{"compound": "Li₂CdPdSe₄", "space_group": "P2₁", "method": "ML-r2SCAN+rVV10", "volume [Å³/atom]": 23}